Estimated by a model fitted to DFT

a TlInS₂(0001)/BiOCl(001) junction was studied in ML-r2SCAN+rVV10, where its ideal work of separation equals 0.2 J/m².

P63mc AlN(10-10) on Pnma SrIn2O4(100) was studied in ML-r2SCAN+rVV10, where its ideal work of separation equals 2.1 J/m².

a FeRh(110)/ZrSiSe(001) junction was studied in ML-r2SCAN+rVV10, where its ideal work of separation equals 1.5 J/m².

Within ML-r2SCAN+rVV10, the Pt₃Sn(111)/TiSi₂(111) (C54 type) interface (remark: this method has passed no lab check, and failed one on pairs that react) is found to have an ideal work of separation of 3 J/m².

Within ML-r2SCAN+rVV10, a ZrNi₃(0001)/Ge₂As₂Te₅(0001) junction (remark: this method failed a lab check: work of separation) is found to have an ideal work of separation of 1.9 J/m².

Pnma BaCu2Se2(001) on R-3m RbTmO2(10-14) was studied in ML-r2SCAN+rVV10, where its ideal work of separation equals 0.9 J/m².

an InSe(0001) (P6₃/mmc)/Ba₂NF(011̄2) junction was studied in ML-r2SCAN+rVV10, where its ideal work of separation equals 0.5 J/m².

P4/mmm TiAl(101) on C2/m As2Te3(100) was studied in ML-r2SCAN+rVV10 (remark: this method failed a lab check: work of separation), where its ideal work of separation equals 1.7 J/m².

Within ML-r2SCAN+rVV10, a NiSb₂(110)/Nb₄O₅(100) junction is found to have an ideal work of separation of 2.7 J/m².

Within ML-r2SCAN+rVV10, a RbI(110)/ferroelectric orthorhombic HfO₂(110) junction is found to have an ideal work of separation of 0.7 J/m².

a TiN(100)/RbAu(110) junction was studied in ML-r2SCAN+rVV10 (remark: this method failed a lab check: work of separation), where its ideal work of separation equals 0.7 J/m².

a BaMg₂Bi₂(101̄1)/Cs₂HgO₂(110) junction was studied in ML-r2SCAN+rVV10, where its ideal work of separation equals 0.7 J/m².

a Mo₅Si₃(110)/Mo₅Ge₃(110) junction was studied in ML-r2SCAN+rVV10, where its ideal work of separation equals 5.4 J/m².

an YZn(110)/polar orthorhombic ZrO₂(110) junction was studied in ML-r2SCAN+rVV10 (remark: this method failed a lab check: work of separation), where its ideal work of separation equals 2.8 J/m².

a SrZn₂As₂(101̄1)/AgLaOS(001) junction was studied in ML-r2SCAN+rVV10, where its ideal work of separation equals 1.3 J/m².

Within ML-r2SCAN+rVV10, a VN(100)/CaO₂(001) junction (remark: this method failed a lab check: work of separation) is found to have an ideal work of separation of 0.7 J/m².

I4/mcm TiSb2(101) on P-3m1 SiTe2(0001) was studied in ML-r2SCAN+rVV10, where its ideal work of separation equals 0.9 J/m².

a ThN(100)/Cu₂GeTe₃(101) junction was studied in ML-r2SCAN+rVV10, where its ideal work of separation equals 1.7 J/m².

Within ML-r2SCAN+rVV10, P42/mnm TiO2(110) on R-3m KSmS2(10-14) is found to have an ideal work of separation of 0.7 J/m².

a Mg₃Sb₂(0001)/MgI₂(011̄1) junction was studied in ML-r2SCAN+rVV10, where its ideal work of separation equals 0.4 J/m².

the Cd(0001)/fluorite-type CeO₂(110) interface was studied in ML-r2SCAN+rVV10 (remark: this method failed a lab check: a work of adhesion's change between two substrates), where its ideal work of separation equals 0.9 J/m².

P4/mmm CoPt(100) on Fm-3m HoS(100) was studied in ML-r2SCAN+rVV10, where its ideal work of separation equals 2.7 J/m².

a Si(110)/NdRhO₃(100) junction was studied in ML-r2SCAN+rVV10, where its ideal work of separation equals 3.2 J/m².

Os(0001) on Ta-ended Ta2B(001) (CuAl2 structure) was studied in ML-r2SCAN+rVV10 (remark: this method has passed no lab check, and failed one on pairs that react), where its ideal work of separation equals 6 J/m².

a BaAgP(101̄0)/PtO₂(110) junction was studied in ML-r2SCAN+rVV10, where its ideal work of separation equals 2.3 J/m².

Within ML-r2SCAN+rVV10, a TaIrTe₄(001)/Cu₃PSe₄(010) junction (remark: this method failed a lab check: work of separation) is found to have an ideal work of separation of 0.4 J/m².

a FePt(100)/TaSb₂(101̄) junction was studied in ML-r2SCAN+rVV10, where its ideal work of separation equals 2.9 J/m².

a NbAs₂(001)/CuAl₂(101) junction was studied in ML-r2SCAN+rVV10, where its ideal work of separation equals 2.6 J/m².

Within ML-r2SCAN+rVV10, a PdGe(011)/Tc(101̄0) junction is found to have an ideal work of separation of 3.2 J/m².

Within ML-r2SCAN+rVV10, a SrRuO₃(010)/Zr₃Te(100) junction is found to have an ideal work of separation of 4.9 J/m².